Approximate values from a learned model for materials that may not exist

ML-r2SCAN with HSE06 band edges gives Nb3Ga2 on Si(110) (remark: this method failed a lab check) an electron barrier of 0.36 eV.

ML-r2SCAN+U gives BaCr2F6 (space group C2/m) (remark: without LO-TO splitting) a highest zone-center phonon frequency of 506 cm⁻¹.

ML-r2SCAN meta-GGA predicts that BiIrO3 (space group P-3c1) has a formation energy of -0.89 eV per atom.

ML-r2SCAN+rVV10 gives the (001) surface of Ba2ZrS4 (space group Pnma) (from the bulk band edges) an ionization potential of 4.94 eV.

ML-HSE06 with spin–orbit coupling predicts that a MgS/Si1−xGex (x = 0.84375) heterostructure on GaAs(001) (remark: this method failed a lab check) has a hole barrier from the first layer into the second of -2.48 eV.

ML-r2SCAN meta-GGA gives the Ga2AsSb(001)–ScPd2Ga interface an interface energy of 0.51 J/m².

ML-r2SCAN meta-GGA gives CaAsF7 (space group P-1) a bulk modulus of 32.7 GPa.

ML-r2SCAN meta-GGA gives NbON (space group P21/c) a static dielectric constant of 28.8.